Estimated by a model fitted to DFT

Formula, System, Theory, Result
wurtzite ZnO, defect pair of In incorporated on the Zn sublattice and Ba incorporated on the Zn sublattice (In_Zn–Ba_Zn), ML-DFT-HSE06, E_b (> 0 is attractive) for (Ba_Zn-In_Zn)[1+] from Ba_Zn[0] + In_Zn[1+] -0.01 eV
diamond-cubic Si, "migration of the Mg_Si–Va_Si pair, charge state +2", surrogate DFT-r2SCAN, migration barrier 1.59 eV